O15 Sr5 Ta4 in P-3m1, substitutional Mo on the Ta site (MoTa), Δμ at the growth limit of lowest defect ΔH_f
functional: ML-r²SCAN with HSE06 band edges
remark: further charges may be stable
formation energy ΔE_f with the Fermi level at the center of the bandgap: -0.94 eV

Th4Fe3Rh6W2Se in P4/mmm, (212) surface
functional: ML-r2SCAN
E_surf: 1.56 J m⁻²

Cs15NdTlTe13 in P21/m
functional: ML-r²SCAN+rVV10
effective mass of electrons: 5.1 m0

C16H10O2S in P-1
functional: ML-HSE06
predicted band gap: 2.92 eV

TaSe3 bilayer
functional: ML-r²SCAN+rVV10
remark: this method failed a lab check
separation work: 0.381 J m⁻²

Mo1 Na1 O5 Pd1 in C2/c
functional: ML-HSE06
predicted band gap: 0.81 eV

Co1 O5 Rb3 Si1 in Pna2_1
functional: ML-r2SCAN
predicted band gap: 1.34 eV

Br1 Cu5 Rb8 in I-4
functional: ML-r2SCAN
unscreened plasma frequency: 1.30 eV